Estimates, from a fitted model

Columns: ML-estimated band gap [eV]; ML-estimated compression modulus [GPa]; ML-estimated high-frequency dielectric constant; ML-estimated highest phonon frequency [cm^-1]
BaMg0.05Be1.95N2 (barium magnesium beryllium nitride) is 2.35 98 4.82 1100
Te0.8S0.2 is 0.67 19.8 18.0 250
La2Cu2GeS6 is 2.27 68 6.9 390
Sc0.1In1.9O3 (scandium indium oxide) is 3.60 178 4.07 660
NaSe2Fe is 0.82 26.7 6.8 270
BaMgSO (Cmcm) is 4.21 64 4.15 540
CaFI (P4/nmm) is 6.17 24.2 3.36 350
ClNS is 3.48 10.3 3.77 1300
AgAlHgTe3 (silver aluminum mercury telluride) is 1.22 41.2 8.7 330
La12SiO20 is 5.46 125 3.97 740
K5H18Cl3O13 is 6.17 21.3 2.19 3100
In2SnS5 (indium tin sulfide) is 1.90 47.2 7.1 360
Nb2Sb0.05Si0.95Te4 is 0.31 51 18.4 410
Sr0.02Ba0.98ZnGeSe4 is 2.52 31.1 5.7 310
RbNdSO (P4/nmm) is 3.87 57 4.08 430
Li3Sr0.2Ca0.8MnN3 is 1.23 79 5.8 830